Neural-network predictions for known or invented materials

YNbO₄ (221̄) (C2/c) grown on Ti₂AlN (0001) (P6₃/mmc) | ML-r2SCAN+rVV10 (remark: this method failed a lab check) | work of separation 3.1 J/m^2
SrS (100) (Fm3̄m) grown on Ba₃P₂O₈ (0001) (R3̄m) | ML-r2SCAN+rVV10 (remark: this method failed a lab check) | work of separation 0.4 J/m^2
WS₂ (0001) (P6₃/mmc) grown on MnIr (110) (P4/mmm) | ML-r2SCAN+rVV10 (remark: this method failed a lab check) | work of separation 1.4 J/m^2
NiO (100) (Fm3̄m) grown on PbI₂ (0001) (P6₃mc) [4H polytype] | ML-r2SCAN+rVV10 (remark: this method failed a lab check) | work of separation 0.4 J/m^2
Ba₃P₂O₈ (0001) (R3̄m) grown on Si (100) (Fd3̄m) | ML-r2SCAN+rVV10 (remark: this method failed a lab check) | work of separation 0.3 J/m^2
P63/mmc Ru(0001) on R-3m KErS2(10-14) | ML-r2SCAN+rVV10 (remark: this method failed a lab check) | work of separation 1.4 J/m^2
GeTe (110) (Fm3̄m) grown on CsICl₂ (123̄2) (R3̄m) | ML-r2SCAN+rVV10 (remark: this method failed a lab check) | work of separation 0.3 J/m^2
CoCr₂O₄ (100) (Fd3̄m) grown on NiSb₂ (010) (Pnnm) | ML-r2SCAN+rVV10 (remark: this method failed a lab check) | work of separation 1.2 J/m^2
CoSn₂ (100) (I4/mcm) grown on MgH₂ (110) (P4₂/mnm) | ML-r2SCAN+rVV10 (remark: this method failed a lab check) | work of separation 0.6 J/m^2
NbAs (101) (I4₁md) grown on BAs (100) (F4̄3m) | ML-r2SCAN+rVV10 (remark: this method failed a lab check) | work of separation 2.2 J/m^2
VN (100) (Fm3̄m) grown on Ca₄P₂O (001) (I4/mmm), coincidence cell 2 | ML-r2SCAN+rVV10 (remark: this method failed a lab check) | work of separation 0.9 J/m^2
AgAlSe₂ (110) (I4̄2d) grown on Cu (111) (Fm3̄m), coincidence cell 4 | ML-r2SCAN+rVV10 (remark: this method failed a lab check) | work of separation 1.5 J/m^2
Au (111) (Fm3̄m) grown on Ga₂Se₃ (010) (Cc) | ML-r2SCAN+rVV10 (remark: this method failed a lab check) | work of separation 0.8 J/m^2
MoC (101̄0) (P6̄m2) grown on ZrO₂ (100) (P4₂/nmc) | ML-r2SCAN+rVV10 (remark: this method failed a lab check) | work of separation 1.2 J/m^2
CdSe (110) (F4̄3m) grown on Ba₃P₁₄ (101̄) (P2₁/c) | ML-r2SCAN+rVV10 (remark: this method failed a lab check) | work of separation 0.4 J/m^2
Re (101̄1) (P6₃/mmc) grown on Lu₂O₃ (110) (Ia3̄) | ML-r2SCAN+rVV10 (remark: this method failed a lab check) | work of separation 1.9 J/m^2